Surrogate-model predictions (not calculations).

Zn9Ti2Sc9Hf4 in I4/mmm, tetragonal was studied in ML-r2SCAN, where its predicted band gap equals 0.00 eV.
Within ML-r2SCAN+U and HSE06, Mn2La4O7 in Cmce, orthorhombic is found to have a static dielectric constant of 28.1.
Within ML-r2SCAN, dilute-limit Zn incorporation in osmium (Os) in Im-3m, cubic is found to have a heat of solution from its element of 0.76 eV.
The interchange of one Ca atom and one V atom in V6Al4Ca6O27 in P-1, triclinic (charge: 0) was studied in ML-r2SCAN+U, where its energy to exchange two nearby atoms equals 4.33 eV.
A Sn-on-Y substitution in diyttrium dioxide sulfide (Y2O2S) in P-3m1, trigonal (optimal growth conditions for forming the defect) was studied in ML-r2SCAN with HSE06 band edges (remark: further charges may be stable), where its formation energy with Fermi level in mid gap equals 1.37 eV.
Within ML-r2SCAN, the (011) surface of CoPd3As2 in Ibam is found to have a work function of 4.80 eV.
Within ML-r2SCAN+rVV10, Ge-Te-B glass (37 at.% Te and 9 at.% B, balance Ge) (remark: a learned potential made the glass) is found to have a formation energy of 0.11 eV/atom.
The (10-13) surface of LaPd2In in P63/mmc was studied in ML-r2SCAN, where its work function equals 3.38 eV.
VTi2Si6 in C222, orthorhombic was studied in ML-HSE06, where its predicted band gap equals 0.00 eV.
Within ML-r2SCAN, NiSc3Si2 in Immm, orthorhombic is found to have a formation energy of -0.77 eV per atom.
Within ML-HSE06 + SOC, the Al0.75In0.25As/Zn0.9375Mg0.0625S0.125Se0.875 interface, coherently strained to (001)-oriented InP (remark: this method failed a lab check) is found to have a hole barrier from the first layer into the second of 0.54 eV.
Within an ML model of the study of a defect (r2SCAN, against HSE06's band edges), Cr on P's site in CdP2 in P43212 (remark: further charges may be stable) is found to have a defect's formation energy in mid-gap, under the growth that favours it of 2.84 eV.